Properties predicted by machine learning for real and hypothetical materials:

| Formula | Symmetry | Case | Theory | Remark | Result |
|---|---|---|---|---|---|
| K$_{12}$Si$_3$B$_2$P$_{10}$ | Ibam, orthorhombic | - | ML-r2SCAN | - | shear modulus μ 12.8 GPa |
| K4MnNp3O12 | Im-3m | at 300 K | ML-r2SCAN | - | lattice thermal conductivity κ$_l$ in the absence of isotopic disorder 3.9 W/(m·K) |
| Ca$_2$VGaO$_6$ | P31c, trigonal | (10$\bar{1}$3) facet | ML-r2SCAN | - | IP 6.35 eV |
| SnH$_{11}$C$_{13}$NO$_6$ | R$\bar{3}$, rhombohedral | - | ML-r2SCAN+rVV10 | - | hole effective mass m$_p$* 8.2 m0 |
| Po2PbO6 | C2/c | (110) surface | ML-r2SCAN | - | IP 6.14 eV |
| ZnNi$_3$S$_4$ | Pmn2$_1$, orthorhombic | - | ML-HSE06 | - | estimated E$_{gap}$ 1.08 eV |
| Mg$_2$AlB$_4$O | P$\bar{3}$m1, trigonal | (10$\bar{1}$0) facet | ML-r2SCAN | - | work function 3.48 eV |
| Pd on GaN(0001) | - | - | ML-r2SCAN | - | interface energy 0.17 J/m² |
| film of YPO$_4$(100) (I4$_1$/amd) on BaBiO$_3$(001) (C2/m) | - | - | ML-r2SCAN+rVV10 with HSE06 band edges | - | valence band offset ΔE$_v$ (positive if lower in BaBiO$_3$) -3.17 eV |
| Ca$_2$Al$_2$SeO$_8$ | Pna2$_1$, orthorhombic | - | ML-r2SCAN, quasi-harmonic to first order | - | direction-averaged linear expansion coefficient α$_L$(300 K) computed with the r2SCAN functional 7.0 ppm/°C |
| amorphous Sb16In17Se67 | - | - | ML-r2SCAN | a learned potential made the glass | low-frequency dielectric constant 22.7 |
| Gd$_3$Pt$_2$P$_3$ | Cmcm, orthorhombic | (100) facet | an ML model of the study of adsorption in HSE06 (starting from r2SCAN's structures) | - | E$_{ads}$(H) from HSE06 -0.64 eV |
| Sr$_2$TiO$_4$ | P4$_2$/ncm, tetragonal | neutral $\mathrm{V_{Sr}}$, in the strontium-rich limit | ML-r2SCAN | - | ΔE$_f$ 8.85 eV |
| ZrFe$_{15}$Te$_6$As$_6$P | Imm2, orthorhombic | - | ML-r2SCAN | - | shear modulus μ 28.0 GPa |
| P21/m HfSe3(001) on I4/mmm Ba2PbO4(112) | - | - | ML-r2SCAN+rVV10 with HSE06 band edges | - | valence band offset ΔE$_v$ (positive if lower in Ba$_2$PbO$_4$) 0.68 eV |
| Ge–Al$_{0.7}$Zr$_{0.3}$O$_{1.2}$N$_{0.3}$ interface | - | - | ML-r2SCAN with hybrid band edges | a learned potential made the glass; this method failed a lab check | conduction band offset (Al$_{0.7}$Zr$_{0.3}$O$_{1.2}$N$_{0.3}$ relative to Ge) 2.19 eV |
| Mo(110) (Im$\bar{3}$m) on a RuIn$_3$(001) (P4$_2$/mnm) substrate | - | - | ML-r2SCAN+rVV10 with HSE06 band edges | this method failed a lab check | E$_c$ − E$_F$ at the interface 0.33 eV |
| film of PrBr$_3$(10$\bar{1}$0) (P6$_3$/m) on KHoS$_2$(0001) (R$\bar{3}$m) | - | - | ML-r2SCAN+rVV10 with HSE06 band edges | 4f levels left out | valence band offset ΔE$_v$ (positive if lower in KHoS$_2$) -3.34 eV |
| Lu2TiO5 | Pnma | - | ML-HSE06 | - | estimated E$_{gap}$ 5.06 eV |
| Pd$_4$In$_3$ | Immm, orthorhombic | (001) facet | ML-r2SCAN | - | specific surface energy 1.11 J/m² |
| K$_2$Zn$_4$Ni$_2$Si$_4$O$_{15}$ | Imm2, orthorhombic | calculated at 300 K | ML-r2SCAN+U | - | lattice thermal conductivity κ$_l$ in the absence of isotopic disorder 2.04 W/(m·K) |
| BrAl4N3 | P63/mmc | (10-12) surface | ML-r2SCAN | - | specific surface energy 1.05 J/m² |
| CdPtO$_2$(OH)$_2$ | C2/m, monoclinic | (100) facet | ML-r2SCAN | - | specific surface energy 0.40 J/m² |
| monolayer TiS3 on Al(100) | - | - | ML-r2SCAN+rVV10 with HSE06 band edges | this method failed a lab check | E$_c$ − E$_F$ at the interface 0.10 eV |
| Pd8Rh2Sn | C2/m | - | ML-r2SCAN | - | estimated E$_{gap}$ 0.00 eV |
| CaSn3Nb2 | P6/mmm | (11-20) surface | an ML model of the study of adsorption in HSE06+D4 (starting from r2SCAN's structures) | - | HSE06-D4 adsorption energy of H$_2$O -0.96 eV |
| Ca$_7$In$_{19}$Ag$_7$Sn | Immm, orthorhombic | - | ML-r2SCAN | - | ω$_p$ 3.36 eV |
| GeO2 | P42/mnm | (100) surface | ML-r2SCAN | - | E$_{ads}$ of NH$_3$ (r2SCAN) -1.31 eV |
| Mg4Nb2O9 | P21/c | neutral Nb vacancy, Nb-rich | ML-r2SCAN | - | ΔE$_f$ 15.24 eV |
| 60B$_2$O$_3$–40Bi$_2$O$_3$ glass (mol%) | - | - | ML-r2SCAN+rVV10 | a learned potential made the glass | mass per unit volume 5.79 g cm⁻³ |
| Cs$_3$Na$_2$In$_4$I$_9$ | I4/mmm, tetragonal | $\mathrm{V_{In}}$ | an ML model of the study of a defect (r2SCAN+rVV10, against HSE06's band edges, with one trapped carrier's self-interaction removed) | further charges may be stable | defect formation energy (DFE) with E$_F$ at the center of the band gap, under defect-favoring growth conditions -0.40 eV |
| NaMgMoF6 | P1 | - | ML-r2SCAN+U and HSE06 | - | ε$_s$ 5.20 |